Estimates, from a fitted model

Columns: ML-estimated bandgap [eV]; ML-estimated static dielectric constant; ML-estimated highest phonon frequency [cm-1]; ML-estimated thermal conductivity [W/(m K)]; ML-estimated Debye temperature [K]
LiSmTiO4 3.9 30 791 2.00 512
Hg7.5P0.5As3.5Cl6 1.9 18 373 0.486 135
Gd4Ge(SeO)4 1.6 18 578 1.49 275
Ag0.2Li0.8PRb2S4 3.0 7.2 644 0.59 203
Ca2.89Er1.11Bi3 0.25 21 195 1.33 192
CaMg1.2Zn0.8N2 2.6 17 592 5.6 570
SmBi1.95Sb0.05BrO4 2.3 23 520 1.47 270
Sb0.3Bi0.7OI 1.8 38 488 0.95 149
Bi3Al4S10 1.7 24 490 1.04 240
Cu0.635Ga0.62Ge0.1125Sn0.2625S2 1.8 10 406 1.85 297
C11I7 2.3 4.9 1810 3.82 155
Sb2Pt0.4Zn0.6 0.40 28 198 1.86 237
Rb2Pd0.99Co0.01Br4I2 1.3 10 237 0.59 121
TlIn5Se8 1.7 18 235 0.64 171
Cu2CdSn0.6Si0.4S4 1.8 10 489 1.57 282
Fdd2 CdMgSnO4 3.5 11 665 5.3 442